Surrogate-model predictions for known or invented materials.

[ML-r2SCAN meta-GGA] CsNbS3 in Cmc21, (150) surface: E_vac − E_VBM = 5.3 eV